| Crystal | Theory | Remark | E_c − E_F at the interface [eV] |
|---|---|---|---|
| Pm-3m Ni3Si(110) on F-43m HfPdSn(110) | ML-r2SCAN+rVV10 with HSE06 band edges | this method failed a lab check | 0.29 |
| P213 CoSi(100) on P-3m1 BaMg2As2(0001) | ML-r2SCAN+rVV10 with HSE06 band edges | this method failed a lab check | 0.62 |
| P-31m Ta2N(10-10) on Pmn2_1 Ag3PS4(110) | ML-r2SCAN+rVV10 with HSE06 band edges | this method failed a lab check | 1.13 |
| Fm-3m Ag(111) on R-3m RbTmS2(0001) | ML-r2SCAN+rVV10 with HSE06 band edges | this method failed a lab check; 4f levels left out | 3.02 |
| I4/mcm W2B(001) on C2/m As2Te3(001) | ML-r2SCAN+rVV10 with HSE06 band edges | this method failed a lab check | 0.06 |
| Fm-3m TiC(100) on P4_2/mnm MgTa2O6(100) | ML-r2SCAN+rVV10 with HSE06 band edges | this method failed a lab check | 1.00 |
| R-3m PtCoO2(01-12) on Fm-3m ScN(100) | ML-r2SCAN+rVV10 with HSE06 band edges | this method failed a lab check | 0.28 |
| P4/nmm ZrS(001) on Fm-3m MnS(100) | ML-r2SCAN+rVV10 with HSE06 band edges | this method failed a lab check | 1.22 |
| P-6m2 ZrTe(10-11) on P63/mmc MnTe(10-10) | ML-r2SCAN+rVV10 with HSE06 band edges | this method failed a lab check | 0.60 |
| I4_1/amd Sn(100) on Pnma ThS2(001) | ML-r2SCAN+rVV10 with HSE06 band edges | this method failed a lab check | 0.35 |
| P6_3/mmc Ti2AlN(0001) on P4_2/ncm AuI(001) | ML-r2SCAN+rVV10 with HSE06 band edges | this method failed a lab check | 1.74 |
| Fm-3m YSe(100) on I-42m Zr3GeO8(103) | ML-r2SCAN+rVV10 with HSE06 band edges | this method failed a lab check | 1.23 |
| Pnma IrSi(011) on R-3m Bi2Te2S(0001) | ML-r2SCAN+rVV10 with HSE06 band edges | this method failed a lab check | -0.72 |
| Fm-3m Pt(100) on Pnnm InS(100) | ML-r2SCAN+rVV10 with HSE06 band edges | this method failed a lab check | 0.33 |
| I4/mmm WSi2(001) on Pnma Sb2Se3(100) | ML-r2SCAN+rVV10 with HSE06 band edges | this method failed a lab check | 0.50 |
| Cmcm ZrSi2(010) on P-4m2 HgCdTe2(100) [zincblende (110)] | ML-r2SCAN+rVV10 with HSE06 band edges | this method failed a lab check | -0.31 |
| I4/mmm TiAl3(001) on I-42d ZnCN2(110), fit 2 | ML-r2SCAN+rVV10 with HSE06 band edges | this method failed a lab check | 2.25 |
| Pnnm CrB4(100) on R-3m Ba2NF(10-14) | ML-r2SCAN+rVV10 with HSE06 band edges | this method failed a lab check | 0.34 |
| Fm-3m PtSn2(111) on P-3m1 CaZn2P2(0001) | ML-r2SCAN+rVV10 with HSE06 band edges | this method failed a lab check | 1.06 |
| P6_3/mmc Ti2AlC(0001) on Fm-3m CaH2(111) | ML-r2SCAN+rVV10 with HSE06 band edges | this method failed a lab check | 0.56 |
| Pa-3 CuS2(100) on Fm-3m LiH(100), fit 2 | ML-r2SCAN+rVV10 with HSE06 band edges | this method failed a lab check | 3.67 |
| Fm-3m Ag(111) on I-42d MgSiAs2(110) | ML-r2SCAN+rVV10 with HSE06 band edges | this method failed a lab check | 0.80 |
| P-6m2 WN(0001) on I-42m Cu2CdSnTe4(001) | ML-r2SCAN+rVV10 with HSE06 band edges | this method failed a lab check | 0.27 |
| Fm-3m Ir(100) on R-3c TeO3(0001) | ML-r2SCAN+rVV10 with HSE06 band edges | this method failed a lab check | 0.00 |
| I4/mcm Mo5Si3(100) on P4/nmm SrTiN2(001) | ML-r2SCAN+rVV10 with HSE06 band edges | this method failed a lab check | 0.17 |
| Pm-3m CoAl(110) on R-3 ZnSnF6(01-12) | ML-r2SCAN+rVV10 with HSE06 band edges | this method failed a lab check | 0.55 |
| P4/mmm BaNb4O6(001) on I4/mmm Bi2O2Se(101) | ML-r2SCAN+rVV10 with HSE06 band edges | this method failed a lab check | -0.77 |
| C2/m NbSb2(20-1) on P2_1/m HfSe3(001) | ML-r2SCAN+rVV10 with HSE06 band edges | this method failed a lab check | 0.32 |
| I4_1/amd Sn(101) on Immm RbO(011) | ML-r2SCAN+rVV10 with HSE06 band edges | this method failed a lab check | 2.62 |
| Fm-3m Au(111) on Pnnm CaBr2(010), fit 2 | ML-r2SCAN+rVV10 with HSE06 band edges | this method failed a lab check | 3.24 |
| P6/mmm ThIr5(10-10) on P-3m1 CaO2H2(0001) | ML-r2SCAN+rVV10 with HSE06 band edges | this method failed a lab check | 1.87 |
| P4/nmm HfSiS(001) on Pc Ag2ZnSiO4(010) | ML-r2SCAN+rVV10 with HSE06 band edges | this method failed a lab check | 0.19 |